Estimates from a network trained on simulations.

ML-r2SCAN run on CaIr3Si2 (No. 74), pair of Si_Ca and Ca_Si antisite defects, charge: 0 finished: formation energy of a pair of neighbouring anti-site defects = 4.00 eV
ML-r2SCAN run on LaYBi2Pt4 (P4/nmm), Pt and Y on each other's sites, charge: 0 finished: formation energy of a pair of neighbouring anti-site defects = 2.76 eV
ML-r2SCAN run on SrCuGe (P-6m2), Cu and Ge on each other's sites, charge: 0 finished: formation energy of a pair of neighbouring anti-site defects = 0.56 eV
ML-r2SCAN run on Zr2CuSi4 (No. 63), pair of Cu_Si and Si_Cu antisite defects, charge: 0 finished: formation energy of a pair of neighbouring anti-site defects = 0.94 eV
ML-r2SCAN run on Co2Rh4Ga2P (No. 139), pair of Co_Rh and Rh_Co antisite defects, charge: 0 finished: formation energy of a pair of neighbouring anti-site defects = 0.13 eV
ML-r2SCAN run on CaZnAl3 (No. 119), pair of Ca_Zn and Zn_Ca antisite defects, charge: 0 finished: formation energy of a pair of neighbouring anti-site defects = 2.48 eV
ML-r2SCAN run on Fe3Al3Si2 (No. 63), pair of Fe_Al and Al_Fe antisite defects, charge: 0 finished: formation energy of a pair of neighbouring anti-site defects = 1.71 eV
ML-r2SCAN run on NbPtSi (Pnma), Nb and Pt on each other's sites, charge: 0 finished: formation energy of a pair of neighbouring anti-site defects = 1.95 eV